# Values estimated by a neural network for possibly hypothetical materials (not calculations)

ML-r2SCAN+U shifted to the HSE06 gap gives Al1 O6 Sb1 Sr2 (space group P2₁/c) a reciprocal dispersive power of 48.1.

ML-r2SCAN+rVV10 shifted to the HSE06 gap gives C₁₀H₁₀Cu₃N₃O₁₂S₂ (space group Pc) a reciprocal dispersive power of 22.3.

ML-r2SCAN shifted to the HSE06 gap gives K2TaCl7 (space group C2/c) a reciprocal dispersive power of 18.0.

ML-r2SCAN shifted to the HSE06 gap gives MgThF₆ (magnesium thorium fluoride) (space group R3̄) a reciprocal dispersive power of 102.

ML-r2SCAN shifted to the HSE06 gap predicts that B2 Ho2 Mo1 O9 (space group P1̄) has a reciprocal dispersive power of 35.4.

ML-r2SCAN+rVV10 shifted to the HSE06 gap predicts that Cs₄Ce₃ScS₈ (cesium cerium scandium sulfide) (space group R3̄m) has a reciprocal dispersive power of 19.5.

ML-r2SCAN+rVV10 shifted to the HSE06 gap predicts that C₂H₁₀Ga₂Ge₄N₂O₁₂ (space group P1̄) has a reciprocal dispersive power of 56.2.

ML-r2SCAN+rVV10 shifted to the HSE06 gap predicts that C₁₅H₁₁FN₄ (space group P1̄) has a reciprocal dispersive power of 10.5.

ML-r2SCAN shifted to the HSE06 gap predicts that Na2Li2SiO4 (space group P-1) has a reciprocal dispersive power of 61.8.

ML-r2SCAN shifted to the HSE06 gap gives LiMgAsO4 (space group Cmcm) a reciprocal dispersive power of 58.5.

ML-r2SCAN shifted to the HSE06 gap predicts that potassium difluorophosphate (space group Pnma) has a reciprocal dispersive power of 89.

ML-r2SCAN shifted to the HSE06 gap predicts that ordered Ba₀.₅Sr₀.₅Nb₂O₆ (space group P4/mmm) has a reciprocal dispersive power of 14.1.

ML-r2SCAN+rVV10 shifted to the HSE06 gap predicts that ordered K₀.₅Cs₀.₅TlCl₄ (space group I4̄) has a reciprocal dispersive power of 19.6.

ML-r2SCAN+U shifted to the HSE06 gap predicts that Rb2ThBr2Cl4 (space group C2/m) has a reciprocal dispersive power of 38.0.

ML-r2SCAN+U shifted to the HSE06 gap gives Al1 Gd1 Ni2 O5 (space group Pbam) a reciprocal dispersive power of 35.3.

ML-r2SCAN+rVV10 shifted to the HSE06 gap predicts that Li7H9FO2 (space group C2/c) has a reciprocal dispersive power of 46.8.

ML-r2SCAN+rVV10 shifted to the HSE06 gap predicts that rubidium copper trichloride (space group Pbcn) has a reciprocal dispersive power of 9.5.

ML-r2SCAN+rVV10 shifted to the HSE06 gap gives Cl8 H2 Rb1 U1 (space group P1̄) a reciprocal dispersive power of 32.0.

ML-r2SCAN+rVV10 shifted to the HSE06 gap gives C₁₄H₃₂Ge₂CoO₁₈ (space group P1̄) a reciprocal dispersive power of 37.9.

ML-r2SCAN shifted to the HSE06 gap gives F10 Ge1 Na2 Pd1 (space group P6̄2m) a reciprocal dispersive power of 34.3.

ML-r2SCAN shifted to the HSE06 gap gives elemental boron (space group Fmmm) a reciprocal dispersive power of 10.2.

ML-r2SCAN shifted to the HSE06 gap gives Cu5Zn4Te3O18 (space group C2/c) a reciprocal dispersive power of 16.9.

ML-r2SCAN+rVV10 shifted to the HSE06 gap predicts that Rb2LiInCl6 (space group Fm-3m) has a reciprocal dispersive power of 40.1.

ML-r2SCAN shifted to the HSE06 gap predicts that Cu₂VAlO₆ (copper vanadium aluminum oxide) (space group R3) has a reciprocal dispersive power of 7.1.

ML-r2SCAN+rVV10 shifted to the HSE06 gap gives Ag₂CdSnF₆ (silver cadmium tin fluoride) (space group I4̄) a reciprocal dispersive power of 19.4.

ML-r2SCAN shifted to the HSE06 gap + SOC predicts that Ca1 O7 P2 Zn1 (space group P2₁/c) has a reciprocal dispersive power of 73.

ML-r2SCAN+rVV10 shifted to the HSE06 gap gives caesium lithium yttrium chloride (space group R3̄m) a reciprocal dispersive power of 45.3.

ML-r2SCAN shifted to the HSE06 gap predicts that Rb₃CrH₆ (rubidium chromium hydride) (space group R3̄m) has a reciprocal dispersive power of 29.6.

ML-r2SCAN+rVV10 shifted to the HSE06 gap gives C₂₀H₃₀I₈O₈ (space group P1̄) a reciprocal dispersive power of 10.3.

ML-r2SCAN shifted to the HSE06 gap predicts that K₂TlAl₃F₁₂ (potassium thallium aluminum fluoride) (space group R3̄m) has a reciprocal dispersive power of 59.9.

ML-r2SCAN shifted to the HSE06 gap gives Sr₂YInO₅ (strontium yttrium indium oxide) (space group Cmc2₁) a reciprocal dispersive power of 32.8.

ML-r2SCAN+rVV10 shifted to the HSE06 gap gives Ba2 Br2 Po1 (space group P1̄) a reciprocal dispersive power of 9.0.